trigonal SiAs4Sb4 in P-3m1 was studied in ML-r²SCAN+D4, where its formation energy from the elements equals 0.07 eV/atom. Within an ML model of the study of adsorption in HSE06+D4 (starting from r²SCAN's structures), the (10-1) face of monoclinic SnCuS2 in P21/m is found to have an energy change on oxygen adsorption using the HSE06 hybrid functional with Grimme's D4 dispersion of 1.81 eV. A Si substitutional on Al in monoclinic Al3InN4 in Cm was studied in an ML model of the study of a defect (r²SCAN, against HSE06's band edges) (remark: further charges may be stable), where its energy of formation of the defect with the Fermi energy at the gap centre, in the growth limit that favours it equals -0.22 eV. Within ML-DFT (r2SCAN), a-Zr0.78Te0.14Ge0.08O2 (remark: a learned potential made the glass) is found to have a static dielectric constant of 20.8. Within ML-r²SCAN+rVV10 with HSE06 band edges, Fd-3m MgAl2O4(111) on Pmn21 Cu2CdSiSe4(010) is found to have a barrier height for holes going from the film to the substrate of -1.58 eV. C on As's site in BaGa2As2 in P21/c was studied in ML-r²SCAN+rVV10 with HSE06 band edges (remark: further charges may be stable), where its (-1/0) acceptor level above the valence band equals 0.14 eV. Within ML-r²SCAN+rVV10 with HSE06 band edges, Ba4Sb2O(001) (I4/mmm) with a Nb3Te4(10-10) (P63/m) overlayer (remark: this method failed a lab check) is found to have an electron injection barrier of 0.39 eV. Within ML-DFT (r2SCAN), the (110) face of tetragonal Pd13Sn2In6Na in P4/mmm is found to have a surface energy of 0.97 J/m^2. YB2 on CdS(000-1) was studied in ML-DFT (r2SCAN), where its interface energy equals -1.03 J/m^2. The (011) face of orthorhombic Ge2Si in Pmma was studied in ML-DFT (r2SCAN), where its surface energy equals 1.19 J/m^2. Within ML-DFT (r2SCAN), triclinic Sc2SrH4S2 in P-1 is found to have a hole eff. mass of 0.43 m_0. HfNi2Si2 on InAlAs2(001) was studied in ML-DFT (r2SCAN), where its interface energy equals 1.00 J/m^2. Within ML-r²SCAN+rVV10 with HSE06 band edges, F-43m CdSe(110) on P63/mmc InGaO3(11-20) is found to have a barrier height for holes going from the film to the substrate of 1.79 eV. the In0.875Ga0.125As0.8125P0.1875/Si heterojunction, (001) orientation, at the in-plane lattice constant of Si0.25Ge0.75 was studied in ML-HSE06 + SOC (remark: this method failed a lab check), where its barrier height for electrons going from the first layer to the second layer equals -0.10 eV. CdTe4Pb7O16F8 in P-1 was studied in ML-DFT (r2SCAN), where its bulk modulus K equals 53 GPa. the RuAl(110)/olivine-type BeAl2O4(101) interface was studied in ML-r²SCAN+rVV10 with HSE06 band edges, where its electron injection barrier equals 4.51 eV. Within ML-r²SCAN+rVV10, the Tl(0001)/B-terminated CuAl2-type Ta2B(001) interface (remark: this method failed a lab check) is found to have an interface separation energy of 1.67 J/m^2. The (201) face of monoclinic Ca7NbPRu in C2/m was studied in ML-DFT (r2SCAN), where its surface energy equals 0.54 J/m^2. monoclinic TaTe in C2/m was studied in ML-r²SCAN+rVV10, where its formation energy from the elements equals -0.30 eV/atom. Ca interstitial migration in trigonal RhAl7Ca4O16 in P-3 (ion charge: 2, path: the easiest) was studied in ML-r²SCAN on a learned potential's paths, where its diffusion barrier equals 1.23 eV. the Cu3Au(111)/Si-terminated X1 oxyorthosilicate-type La2SiO5(010) interface was studied in ML-r²SCAN+rVV10 (remark: this method failed a lab check), where its interface separation energy equals 0.80 J/m^2. Within ML-DFT (r2SCAN), Hf4TiS5 in I4/m is found to have a room-temperature resistivity of 60 micro-ohm cm. Pb(111)/1L-arsenene was studied in ML-r²SCAN+rVV10, where its unrelaxed W_sep equals 0.41 J/m^2. Within ML-r²SCAN with HSE06 band edges, a Sb substitutional on Ge in tetragonal SnCd2GeP4 in I-4 (at the chemical potential limit most favorable to the defect) (remark: further charges may be stable) is found to have a formation energy with the Fermi level at midgap of 0.92 eV. monoclinic C20H28BaNa2O26 in P21/m was studied in ML-r²SCAN+U+rVV10, where its m_e* equals 6.5 m_0. Within ML-HSE06 + SOC, the AlGaAs (25% Al)/Al0.5Ga0.5As0.875P0.125 heterojunction, (001) orientation, at the in-plane lattice constant of InP (remark: this method failed a lab check) is found to have a barrier height for holes going from the first layer to the second layer of 0.17 eV. Ca2ZnAl2 in Immm was studied in ML-DFT (r2SCAN), where its formation energy from the elements equals -0.28 eV/atom. A Zn-on-Al antisite in monoclinic AlZnAgTe3 in Cm was studied in ML-r²SCAN+rVV10 with HSE06 band edges (remark: further charges may be stable), where its (-1/0) acceptor level above the valence band equals 0.04 eV. Within ML-r²SCAN with HSE06 band edges, a missing O atom in orthorhombic V2Ga4O11 in Ama2 (at the chemical potential limit most favorable to the defect) (remark: further charges may be stable) is found to have a formation energy with the Fermi level at midgap of 0.23 eV. Within ML-HSE06 + SOC, In0.9375Ga0.0625P/Zn0.5Mg0.5Se0.4375Te0.5625 on InP(001) (remark: this method failed a lab check) is found to have a barrier height for electrons going from the first layer to the second layer of 0.83 eV. Within ML-HSE06 + SOC, the In0.1875Ga0.8125P0.1875Sb0.8125/InAlAs (81.25% In) heterojunction, (001) orientation, at the in-plane lattice constant of InP (remark: this method failed a lab check) is found to have a barrier height for holes going from the first layer to the second layer of 0.73 eV. Within ML-HSE06 + SOC, the In0.25Al0.625Ga0.125Sb/Hg0.375Zn0.3125Mg0.3125S0.875Te0.125 heterojunction, (001) orientation, at the in-plane lattice constant of GaSb (remark: this method failed a lab check) is found to have a barrier height for holes going from the first layer to the second layer of 1.12 eV.